Values estimated by a neural network for materials that may not exist

[ML-r2SCAN meta-GGA] Zr4GeO3 (space group I4/mmm), (103) surface: work function = 3.28 eV
[ML-r2SCAN meta-GGA] Ta₅Sn₃B (space group P6₃/mcm), (0001) surface: work function = 3.87 eV